Estimated by a model fitted to DFT

[surrogate HSE] 3C-SiC (space group F-43m, cubic), Be_Si-O_C: E_b for Fermi energy at the conduction band edge (positive if bound) = 3.1 eV
[ML-estimated HSE] diamond-cubic Ge (space group Fd-3m), Au on Ge's site next to Be on Ge's site: E_b for Au_Ge^0 + Be_Ge^2- + 2 h⁺ ⇌ (Au_Ge–Be_Ge)^0 (positive if bound) = 0.67 eV